Rough figures, taken from calculations and perturbed at random

* β-Ga2O3 [C2/m, no. 12], Li_i–Li_Ga complex: approximate HSE06 transition level below conduction band (+1/0) 3.59 eV
* AlN, V_N–Ca_Al complex: approximate HSE06 transition level below conduction band (+1/0) 3.82 eV
* 4H-CSi, F_i–C_i complex: approximate HSE06 (remark: the host may rearrange around C_i–F_i(+3); the host may rearrange around C_i–F_i(+1)) transition level below conduction band (+3/+1) 2.1 eV
* GaN, P_N–Mg_Ga complex: approximate HSE06 (remark: Mg_Ga–P_N(+5) may not be converged; Mg_Ga–P_N can rearrange into a lower defect) transition level below conduction band (+5/0) 1.86 eV
* HfSiO4 [I41/amd], N on O's site next to Ti on Hf's site: approximate HSE06 transition level below conduction band (+3/+2) 6.44 eV
* monoclinic O2Zr [P21/c, no. 14], Nb_Zr–Cl_O complex: approximate HSE06 transition level below conduction band (+4/+2) 4.5 eV
* bixbyite O3Y2, Ge_Y–Al_Y complex: approximate HSE06 (remark: some electrons of Al_Y–Ge_Y(-3) may be the host's own) transition level below conduction band (-1/-3) 0.71 eV
* m-HfO2, Si_Hf–C_O complex: approximate HSE06 transition level below conduction band (+4/+3) 2.91 eV